Estimates from a network trained on simulations for possibly hypothetical materials (not simulated directly):

ML-hybrid DFT (HSE06) predicts that calcium selenite (space group Pnma) has a sub-gap reflectivity R of 0.078.

ML-r2SCAN+U and HSE06 gives Hf5PtBa6O18 (space group R-3m) a sub-gap reflectivity R of 0.124.

ML-hybrid DFT (HSE06) predicts that Zn4Hg4SeSO12 (space group Pc) has a sub-gap reflectivity R of 0.107.

ML-hybrid DFT (HSE06) predicts that LuSi2O4 (space group Pm) has a sub-gap reflectivity R of 0.105.

ML-hybrid DFT (HSE06) predicts that RhAgO2 (space group Pmm2) has a sub-gap reflectivity R of 0.230.

ML-hybrid DFT (HSE06) gives dipotassium pentafluoroaluminate (space group Immm) a sub-gap reflectivity R of 0.0246.

ML-DFT (r2SCAN) predicts that Nb6Na6K7B11Te4O46 (space group Cmc2_1) has a sub-gap reflectivity R of 0.084.

ML-DFT (r2SCAN) gives Gd3NbB12Pb3O31 (space group C2/m) a sub-gap reflectivity R of 0.104.

ML-hybrid DFT (HSE06) gives CoHgY2O6 (space group P2_1/c) a sub-gap reflectivity R of 0.177.

ML-hybrid DFT (HSE06) gives GaCd7AlTe4S5 (space group I4mm) a sub-gap reflectivity R of 0.187.

ML-r2SCAN+U and HSE06 gives Fe3GaIn4F24 (space group Cc) a sub-gap reflectivity R of 0.0409.

ML-DFT (r2SCAN) gives ordered Hg0.5Cd0.5S (space group I-42d) a sub-gap reflectivity R of 0.212.